Re(0001) on HfO2(001) (baddeleyite structure); ML-r2SCAN+rVV10 with HSE06 band edges; n-type Schottky barrier: 1.80 eV
Pt3Sn(111) on Mg2SiO4(100); ML-r2SCAN+rVV10 with HSE06 band edges; n-type Schottky barrier: 3.89 eV
Sc(0001) on CaSnO3(001); ML-r2SCAN+rVV10 with HSE06 band edges; n-type Schottky barrier: 0.10 eV
Zn(0001) on LaAlO3(11−20) (rhombohedral perovskite structure); ML-r2SCAN+rVV10 with HSE06 band edges; n-type Schottky barrier: 1.26 eV
Ag(111) on α-cristobalite-type SiO2(111); ML-r2SCAN+rVV10 with HSE06 band edges; n-type Schottky barrier: 4.79 eV
Zn(0001) on CaF2(111) (fluorite structure); ML-r2SCAN+rVV10 with HSE06 band edges; n-type Schottky barrier: 3.68 eV
Zn(0001) on LiYF4(101) (scheelite structure); ML-r2SCAN+rVV10 with HSE06 band edges; n-type Schottky barrier: 3.87 eV
Pb(111) on Zr-terminated SrZrO3(010); ML-r2SCAN+rVV10 with HSE06 band edges; n-type Schottky barrier: 1.95 eV
Y(0001) on ZrO2(−111) (baddeleyite structure); ML-r2SCAN+rVV10 with HSE06 band edges; n-type Schottky barrier: 0.84 eV
CuAu(101) on WO3(010); ML-r2SCAN+rVV10 with HSE06 band edges; n-type Schottky barrier: 0.09 eV
Al(111) on baddeleyite-type ZrO2(001); ML-r2SCAN+rVV10 with HSE06 band edges; n-type Schottky barrier: 0.90 eV
K(110) on ZrSiO4(101); ML-r2SCAN+rVV10 with HSE06 band edges; n-type Schottky barrier: 1.70 eV
Au(001) on GaPO4(01−12); ML-r2SCAN+rVV10 with HSE06 band edges; n-type Schottky barrier: 2.75 eV
Ir(001) on Si-terminated La2SiO5(010); ML-r2SCAN+rVV10 with HSE06 band edges; n-type Schottky barrier: 2.91 eV
Rh(001) on SnO2(110); ML-r2SCAN+rVV10 with HSE06 band edges; n-type Schottky barrier: 0.10 eV
Mo(110) on AlN(11−20); ML-r2SCAN+rVV10 with HSE06 band edges; n-type Schottky barrier: 2.68 eV
Pt(001) on CaTiO3(001); ML-r2SCAN+rVV10 with HSE06 band edges; n-type Schottky barrier: 0.82 eV
CuZn(110) on brookite-type TiO2(001); ML-r2SCAN+rVV10 with HSE06 band edges; n-type Schottky barrier: 0.49 eV
Pb(001) on quartz-type GeO2(0001); ML-r2SCAN+rVV10 with HSE06 band edges; n-type Schottky barrier: 0.18 eV
Ru(0001) on Sr2TiO4(001); ML-r2SCAN+rVV10 with HSE06 band edges; n-type Schottky barrier: 0.83 eV
In(101) on Ti-ended CaTiO3(010) (orthorhombic perovskite structure); ML-r2SCAN+rVV10 with HSE06 band edges; n-type Schottky barrier: 0.26 eV
Ir(001) on Ta3N5(011) (pseudobrookite structure); ML-r2SCAN+rVV10 with HSE06 band edges; n-type Schottky barrier: 0.54 eV
TiN(001) on MgWO4(−111); ML-r2SCAN+rVV10 with HSE06 band edges; n-type Schottky barrier: 0.43 eV
Ni(001) on BaO-terminated BaTiO3(001); ML-r2SCAN+rVV10 with HSE06 band edges; n-type Schottky barrier: 1.21 eV
Re(0001) on C(111) (diamond structure); ML-r2SCAN+rVV10 with HSE06 band edges; n-type Schottky barrier: 4.06 eV
Re(0001) on SrF2(111); ML-r2SCAN+rVV10 with HSE06 band edges; n-type Schottky barrier: 3.38 eV
Pt(111) on CaTiO3(001); ML-r2SCAN+rVV10 with HSE06 band edges; n-type Schottky barrier: 0.84 eV
Cd(0001) on Hf-ended SrHfO3(010) (orthorhombic perovskite structure); ML-r2SCAN+rVV10 with HSE06 band edges; n-type Schottky barrier: 2.32 eV
Ce(001) on LiYF4(101) (scheelite structure); ML-r2SCAN+rVV10 with HSE06 band edges; n-type Schottky barrier: 2.56 eV
Ir(001) on LaGaO3(100); ML-r2SCAN+rVV10 with HSE06 band edges; n-type Schottky barrier: 2.44 eV
Pt3Sn(111) on BaO(110); ML-r2SCAN+rVV10 with HSE06 band edges; n-type Schottky barrier: 1.20 eV
Ag(111) on BaO(001); ML-r2SCAN+rVV10 with HSE06 band edges; n-type Schottky barrier: 2.05 eV